Estimates for ideal, clean interfaces

Task: estimate the estimated r2SCAN+rVV10 result for CsCl-type YbPd(110) covered by face-centered cubic Pd(111).
Answer: work of separation W_sep 3.44 J/m²

Q: What does estimated r2SCAN+rVV10 give for R-3m Ti8C5(01-12) on Pnma YF3(010) (remark: this method failed a lab check: work of separation)?
A: The work of separation W_sep is 0.68 J/m².